compound & space group & method & formation energy from the elements [eV atom⁻¹] \\
\hline
ZnSi2 & Pna21, No. 33 & ML-r2SCAN & 0.1 \\